# Surrogate-model predictions for possibly hypothetical materials (not first-principles results)

## hexagonal tungsten bronze-type AlF₃
ML-DFT (r2SCAN) results
remark: without LO-TO splitting
highest zone-center phonon frequency: 722 cm⁻¹

## C₈H₈N₂O₄ (space group #2)
ML-r²SCAN+rVV10 results
predicted band gap: 2.70 eV